Estimated by a model fitted to DFT

ML-predicted r2SCAN+rVV10 run on Fm-3m TbTe(100) on I4/mcm Co2B(110) finished: work of separation = 2.48 J/m²
ML-predicted r2SCAN+rVV10 run on LiF (110)–Pb (111) interface (remark: this method failed a lab check: a work of adhesion's change between two substrates) finished: work of separation = 0.31 J/m²
ML-predicted r2SCAN+rVV10 run on RbErS2 (0001) covered by Sc5Si3 (0001) (remark: this method failed a lab check: work of separation) finished: work of separation = 1.12 J/m²
ML-predicted r2SCAN+rVV10 run on SiO2 (100) [P4_12_12] covered by CuInS2 (101) finished: work of separation = 1.79 J/m²
ML-predicted r2SCAN+rVV10 run on IrO2 (110) covered by Mg (10-10) finished: work of separation = 3.73 J/m²
ML-predicted r2SCAN+rVV10 run on GeSb2Te4 (0001) covered by Sn (100) (remark: this method failed a lab check: work of separation) finished: work of separation = 0.39 J/m²
ML-predicted r2SCAN+rVV10 run on HgPo (110) covered by Ni3Si (110) finished: work of separation = 2.74 J/m²
ML-predicted r2SCAN+rVV10 run on Fm-3m Co(100) on P-3c1 Mg4Nb2O9(0001) (remark: this method failed a lab check: work of separation) finished: work of separation = 0.55 J/m²
ML-predicted r2SCAN+rVV10 run on CoGe (001) covered by hexagonal NbN (10-10) finished: work of separation = 2.16 J/m²
ML-predicted r2SCAN+rVV10 run on Si (110) covered by CrB4 (101) (remark: this method failed a lab check: work of separation) finished: work of separation = 2.63 J/m²
ML-predicted r2SCAN+rVV10 run on YF3 (010) covered by RuSb2 (110) finished: work of separation = 0.32 J/m²
ML-predicted r2SCAN+rVV10 run on hexagonal NbN (10-10) covered by DyH2 (111) finished: work of separation = 2.35 J/m²
ML-predicted r2SCAN+rVV10 run on Bi(0001) on TiSi2(001) (C54 structure) (remark: this method has passed no lab check, and failed one on pairs that react) finished: work of separation = 1.01 J/m²
ML-predicted r2SCAN+rVV10 run on CoAsS (010) covered by WN (10-10) (remark: this method failed a lab check: work of separation) finished: work of separation = 0.64 J/m²
ML-predicted r2SCAN+rVV10 run on Na (110) covered by Mo3Ge (100) finished: work of separation = 1.54 J/m²
ML-predicted r2SCAN+rVV10 run on V3Sb (100) covered by NdSb (100) finished: work of separation = 1.85 J/m²